Estimated by a model fitted to DFT

4H-SiC in P63mc, Lu on C's site next to P on C's site by estimated hybrid DFT (HSE06) (remark: shallow levels aren't counted) => transition level below conduction band (+2/+1) 1.9 eV
alpha-quartz SiO₂ in P3₂21, Feᵢ-Zr_Si by ML-estimated hybrid DFT (HSE06) (remark: shallow levels aren't counted) => transition level below conduction band (0/-1) 0.38 eV
alpha-quartz GeO₂, S_O-Mg_Ge by ML-hybrid DFT (HSE06) (remark: shallow levels aren't counted) => transition level below conduction band (+3/+2) 4.45 eV
β-Si₃N₄, Na_Si-B_Si by ML-predicted hybrid DFT (HSE06) (remark: shallow levels aren't counted) => transition level below conduction band (-1/-2) 3.99 eV
Si₂N₂O in Cmc2₁, Zr_Si-Li_Si by ML-hybrid DFT (HSE06) (remark: shallow levels aren't counted) => transition level below conduction band (-2/-3) 3.42 eV
beta-Ga₂O₃ in C2/m, Ta_Ga-Mg_Ga by surrogate hybrid DFT (HSE06) (remark: shallow levels aren't counted) => transition level below conduction band (+2/+1) 4.03 eV
Si, Siᵢ-Feᵢ by ML-hybrid DFT (HSE06) (remark: shallow levels aren't counted) => transition level below conduction band (+2/+1) 0.99 eV
ferroelectric orthorhombic HfO₂, Oᵢ-Beᵢ by surrogate hybrid DFT (HSE06) (remark: shallow levels aren't counted) => transition level below conduction band (0/-2) 1.33 eV
Ge, Liᵢ-Ta_Ge by surrogate hybrid DFT (HSE06) (remark: shallow levels aren't counted) => transition level below conduction band (+2/0) 0.12 eV
AlN, Si_N-As_N by estimated hybrid DFT (HSE06) (remark: shallow levels aren't counted) => transition level below conduction band (0/-1) 2.66 eV
A-La₂O₃, Oᵢ-As_La by ML-hybrid DFT (HSE06) (remark: shallow levels aren't counted) => transition level below conduction band (+4/+2) 4.62 eV
cubic Sc₂O₃, Ga_O-C_Sc by ML-hybrid DFT (HSE06) (remark: shallow levels aren't counted) => transition level below conduction band (+4/+2) 3.23 eV
hafnon (HfSiO₄), Cᵢ-Ti_Si by ML-hybrid DFT (HSE06) (remark: shallow levels aren't counted) => transition level below conduction band (-3/-4) 0.18 eV
α-Al₂O₃ in R-3c, Nᵢ-Be_Al by ML-estimated hybrid DFT (HSE06) (remark: shallow levels aren't counted) => transition level below conduction band (+1/0) 5.85 eV
molybdenite (MoS₂) in P6₃/mmc, Re_Mo-Re_Mo by estimated hybrid DFT (HSE06) (remark: shallow levels aren't counted) => transition level below conduction band (+1/0) 0.67 eV
C in Fd-3m, Sb on C's site next to Zr on C's site by surrogate hybrid DFT (HSE06) (remark: shallow levels aren't counted) => transition level below conduction band (+1/-1) 0.33 eV
monoclinic ZrO₂, W_Zr-F_O by estimated hybrid DFT (HSE06) (remark: shallow levels aren't counted) => transition level below conduction band (+1/0) 0.71 eV
cubic BN, Cd_B-B_N by ML-predicted hybrid DFT (HSE06) (remark: shallow levels aren't counted) => transition level below conduction band (-2/-3) 0.94 eV